{"compound": "cubic Al3 Ge1", "space_group": "Fm-3m", "method": "ML-r2SCAN", "ħω_p (intraband, unscreened) [eV]": 10.2}
{"compound": "MnY2IrO6", "space_group": "R32", "method": "ML-r2SCAN+U", "lowest energy among non-FM spin configurations, referenced to FM [meV per magnetic atom]": -5}